Q: What does ML-DFT (r2SCAN) give for a (001) slab of FePd5P (P4/mmm)?
A: The surface energy σ is 1.4 J/m^2.

Q: What does ML-DFT (r2SCAN) give for a (100) slab of TaIr2W15In2 (C2/m)?
A: The surface energy σ is 1.8 J/m^2.

Q: What does ML-DFT (r2SCAN) give for the (001) surface of CdSi2O5 (Pmmn)?
A: The surface energy σ is 0.6 J/m^2.

Q: What does ML-r²SCAN+rVV10 give for a (321) slab of S2ZnSn (Fm-3m)?
A: The surface energy σ is 0.3 J/m^2.

Q: What does ML-DFT (r2SCAN) give for the (31-1) surface of Gd2C2O7 (C2/m)?
A: The surface energy σ is 0.6 J/m^2.

Q: What does ML-DFT (r2SCAN) give for the (101) surface of ZrWN2 (P4/mmm)?
A: The surface energy σ is 1.1 J/m^2.

Q: What does ML-DFT (r2SCAN) give for the (100) surface of Ba4Ag (Fdd2)?
A: The surface energy σ is 0.3 J/m^2.

Q: What does ML-DFT (r2SCAN) give for the (131) surface of Sr4Zn2Cu6Sb4S13 (C2/m)?
A: The surface energy σ is 0.4 J/m^2.

Task: estimate the ML-r²SCAN+rVV10 result for a (401) slab of Rb3YBi2S6 (C2/m).
Answer: surface energy σ 0.5 J/m^2

Task: estimate the ML-DFT (r2SCAN) result for a (001) slab of Y4ZnPSe2 (P2/m).
Answer: surface energy σ 1.0 J/m^2

Q: What does ML-DFT (r2SCAN) give for a (021) slab of Y2Al2AgAu12 (Cmmm)?
A: The surface energy σ is 1.0 J/m^2.

Q: What does ML-DFT (r2SCAN) give for a (10-12) slab of Am2O2Se (P-3m1)?
A: The surface energy σ is 0.8 J/m^2.

Q: What does ML-DFT (r2SCAN) give for the (20-1) surface of NaSrMgGeN3 (C2/m)?
A: The surface energy σ is 0.9 J/m^2.

Task: estimate the ML-DFT (r2SCAN) result for a (201) slab of TiOs2B2 (P4/mbm).
Answer: surface energy σ 2.6 J/m^2

Task: estimate the ML-DFT (r2SCAN) result for a (102) slab of Zr2Pd9Bi (P4/mmm).
Answer: surface energy σ 1.6 J/m^2

Q: What does ML-DFT (r2SCAN) give for the (131) surface of Sc6LiS5 (C2/m)?
A: The surface energy σ is 0.7 J/m^2.